Surrogate-model predictions

surrogate r2SCAN+rVV10 gives F-43m CdTe(110) on R-3m RbDyO2(10-11) a work per unit area to separate the interface into two free surfaces of 0.7 J/m2.
surrogate r2SCAN+rVV10 gives a film of hexagonal Hf5Al3N (0001) on trigonal La2O3 (01-11) (remark: this method failed a lab check: work of separation) a work per unit area to separate the interface into two free surfaces of 1.85 J/m2.
surrogate r2SCAN+rVV10 gives a Zn (0001)/NbO (110) (niobium monoxide structure) stack (remark: this method has passed no lab check, and failed one on pairs that react) a reversible work per unit area to separate the interface into two free surfaces of 2.25 J/m2.
surrogate r2SCAN+rVV10 gives a film of body-centered cubic Mo (100) on orthorhombic MgB4 (001) (remark: this method failed a lab check: work of separation) a work per unit area to separate the interface into two free surfaces of 4.22 J/m2.
surrogate r2SCAN+rVV10 predicts that a film of hexagonal NbAu2 (10-11) on hexagonal NbSe2 (0001) has a work per unit area to separate the interface into two free surfaces of 1.44 J/m2.
surrogate r2SCAN+rVV10 predicts that a film of fluorite-type DyH2 (110) on cubic Sc3InN (110) has a work per unit area to separate the interface into two free surfaces of 1.66 J/m2.
surrogate r2SCAN+rVV10 gives a film of orthorhombic OsAs2 (010) on orthorhombic LaGaO3 (100) a work per unit area to separate the interface into two free surfaces of 1.45 J/m2.
surrogate r2SCAN+rVV10 predicts that P-43m Cu3VSe4(110) on Fd-3m Si(100) has a work per unit area to separate the interface into two free surfaces of 1.13 J/m2.
surrogate r2SCAN+rVV10 gives a film of CrB-type NiB (110) on tetragonal CaHCl (001) (remark: this method failed a lab check: work of separation) a work per unit area to separate the interface into two free surfaces of 0.61 J/m2.
surrogate r2SCAN+rVV10 predicts that a film of monoclinic LuNbO4 (22-1) on trigonal PtS2 (0001) has a work per unit area to separate the interface into two free surfaces of 0.51 J/m2.
surrogate r2SCAN+rVV10 predicts that a Ta (110)/ZrSi2 (001) (C49 structure) stack (remark: this method has passed no lab check, and failed one on pairs that react) has a reversible work per unit area to separate the interface into two free surfaces of 3.74 J/m2.
surrogate r2SCAN+rVV10 predicts that a film of α-Ti3AlC2 (0001) on cubic NiAl (111) has a work per unit area to separate the interface into two free surfaces of 4.29 J/m2.